Predictions of a model fitted to DFT for known or invented materials (not simulated directly).

At the ML model of a dielectric-dependent hybrid+SOC level, the PbHf0.75Sn0.25O3/silver niobate interface on La0.5Y0.5LuO3(001) (remark: this method failed a lab check) shows a barrier height for holes going from PbHf0.75Sn0.25O3 to AgNbO3 of -0.14 eV.
According to an ML model of a dielectric-dependent hybrid+SOC, YSc0.75In0.25O3/KTaO3 on GdScO3(001) (remark: this method failed a lab check) has a barrier height for holes going from YSc0.75In0.25O3 to KTaO3 of 0.03 eV.
According to an ML model of a dielectric-dependent hybrid+SOC, the NaTa0.25Sb0.75O3/potassium niobate interface on SrTiO3(001) (remark: this method failed a lab check) has a barrier height for holes going from NaTa0.25Sb0.75O3 to KNbO3 of -0.66 eV.
According to an ML model of a dielectric-dependent hybrid+SOC, the β-Al0.75In0.5Y0.75O3/β-Al1.5In0.25Ga0.25O3 interface on β-AlGaO3(001) (remark: this method failed a lab check) has a barrier height for holes going from β-Al0.75In0.5Y0.75O3 to β-Al1.5In0.25Ga0.25O3 of 0.26 eV.
According to an ML model of a dielectric-dependent hybrid+SOC, the β-Al0.5In0.25Ga1.25O3/β-AlGaO3 interface on β-Al1.25In0.5Ga0.25O3(−201) (remark: this method failed a lab check) has a barrier height for holes going from β-Al0.5In0.25Ga1.25O3 to β-AlGaO3 of 0.31 eV.
According to an ML model of a dielectric-dependent hybrid+SOC, K0.5Ag0.5TaO3/AgNb0.75Sb0.25O3 on SrHf0.5Ti0.5O3(001) (remark: this method failed a lab check) has a barrier height for holes going from K0.5Ag0.5TaO3 to AgNb0.75Sb0.25O3 of -0.36 eV.
According to an ML model of a dielectric-dependent hybrid+SOC, SrHf0.5Ti0.5O3/LaScO3 on SrSnO3(001) (remark: this method failed a lab check) has a barrier height for holes going from SrHf0.5Ti0.5O3 to LaScO3 of -0.11 eV.
According to an ML model of a dielectric-dependent hybrid+SOC, β-Al0.5In0.25Ga1.25O3/β-Lu2O3 on β-Al1.25In0.5Ga0.25O3(−201) (remark: this method failed a lab check) has a barrier height for holes going from β-Al0.5In0.25Ga1.25O3 to β-Lu2O3 of -0.49 eV.
At the ML model of a dielectric-dependent hybrid+SOC level, the YGa0.75Sc0.25O3/LaAl0.75Ga0.25O3 interface on YGa0.75Sc0.25O3(001) (remark: this method failed a lab check) shows a barrier height for holes going from YGa0.75Sc0.25O3 to LaAl0.75Ga0.25O3 of -0.16 eV.
According to an ML model of a dielectric-dependent hybrid+SOC, PbHf0.25Ti0.75O3/SrZrO3 on SrTiO3(001) (remark: this method failed a lab check) has a barrier height for holes going from PbHf0.25Ti0.75O3 to SrZrO3 of 1.48 eV.
At the ML model of a dielectric-dependent hybrid+SOC level, the lead metastannate/Sr0.5Pb0.5Hf0.25Ti0.75O3 interface on LaAl0.5Ga0.5O3(001) (remark: this method failed a lab check) shows a barrier height for holes going from PbSnO3 to Sr0.5Pb0.5Hf0.25Ti0.75O3 of -0.47 eV.
According to an ML model of a dielectric-dependent hybrid+SOC, the β-Al0.5In0.25Ga1.25O3/β-Al1.25In0.5Ga0.25O3 interface on β-Al0.75In0.5Ga0.75O3(−201) (remark: this method failed a lab check) has a barrier height for holes going from β-Al0.5In0.25Ga1.25O3 to β-Al1.25In0.5Ga0.25O3 of 0.14 eV.
At the ML model of a dielectric-dependent hybrid+SOC level, Ba0.5Pb0.5Ti0.75Ge0.25O3/NaSbO3 on AgSbO3(001) (remark: this method failed a lab check) shows a barrier height for holes going from Ba0.5Pb0.5Ti0.75Ge0.25O3 to NaSbO3 of 1.72 eV.
At the ML model of a dielectric-dependent hybrid+SOC level, the CaSn0.25Ti0.75O3/strontium stannate interface on CaSn0.25Ti0.75O3(001) (remark: this method failed a lab check) shows a barrier height for holes going from CaSn0.25Ti0.75O3 to SrSnO3 of 0.53 eV.
At the ML model of a dielectric-dependent hybrid+SOC level, the β-Al0.75In0.25GaO3/β-Al0.5In0.25Ga1.25O3 interface on β-AlGaO3(010) (remark: this method failed a lab check) shows a barrier height for holes going from β-Al0.75In0.25GaO3 to β-Al0.5In0.25Ga1.25O3 of -0.08 eV.
At the ML model of a dielectric-dependent hybrid+SOC level, β-Al1.5In0.5O3/β-Al0.25In0.25Ga1.5O3 on β-AlGaO3(010) (remark: this method failed a lab check) shows a barrier height for holes going from β-Al1.5In0.5O3 to β-Al0.25In0.25Ga1.5O3 of -0.24 eV.